InScNiS$_4$ (Pnma, no. 62), neutral sulfur monovacancy, S-rich / ML-r2SCAN+U / formation energy E$_f$: 2.2 eV
KCd2AlTe4 (I-42m), neutral Te vacancy, Te-rich / ML-r2SCAN+rVV10 / formation energy E$_f$: 2.6 eV
KAsTe$_2$ (R$\bar{3}$m, no. 166), neutral potassium monovacancy, K-rich / ML-r2SCAN+rVV10 / formation energy E$_f$: 2.6 eV
Au$_3$CuIn$_5$ (I4mm, no. 107), neutral copper monovacancy, Cu-rich / ML-r2SCAN / formation energy E$_f$: 0.3 eV
Ru$_2$BaO$_6$ (P$\bar{3}$1m, no. 162), neutral barium monovacancy, Ba-rich / ML-r2SCAN / formation energy E$_f$: 9.3 eV
YCeGe$_3$O$_9$ (P$\bar{1}$, no. 2), neutral oxygen monovacancy, O-rich / ML-r2SCAN+U / formation energy E$_f$: 3.5 eV
Ni2HgCd (Fdd2), neutral Hg vacancy, Hg-rich / ML-r2SCAN / formation energy E$_f$: 0.8 eV
VRe2 (I4/mmm), neutral V vacancy, V-rich / ML-r2SCAN / formation energy E$_f$: 3.6 eV
Zr$_{25}$Te$_{48}$ (P$\bar{3}$1m, no. 162), neutral tellurium monovacancy, Te-rich / ML-r2SCAN+rVV10 / formation energy E$_f$: 2.7 eV
IrAl$_2$Ac$_3$O$_9$ (P$\bar{3}$m1, no. 164), neutral iridium monovacancy, Ir-rich / ML-r2SCAN / formation energy E$_f$: 0.5 eV
AlMgAsTe (R3m, no. 160), neutral arsenic monovacancy, As-rich / ML-r2SCAN+rVV10 / formation energy E$_f$: 4.2 eV
ordered NaAl$_{0.75}$Ga$_{0.25}$Te$_2$ (Cmc2$_1$, no. 36), neutral tellurium monovacancy, Te-rich / ML-r2SCAN+rVV10 / formation energy E$_f$: 2.1 eV
Sm$_3$N (P6$_3$22, no. 182), neutral samarium monovacancy, Sm-rich / ML-r2SCAN / formation energy E$_f$: 2.3 eV
ScCu$_2$SbO$_6$ (R3, no. 146), neutral oxygen monovacancy, O-rich / ML-r2SCAN / formation energy E$_f$: 3.2 eV
ordered Al$_2$CTe$_{0.5}$S$_{0.5}$ (I$\bar{4}$, no. 82), neutral tellurium monovacancy, Te-rich / ML-r2SCAN / formation energy E$_f$: 3.3 eV
Ag2ZrF6 (P-62m), neutral Ag vacancy, Ag-rich / ML-r2SCAN / formation energy E$_f$: 1.2 eV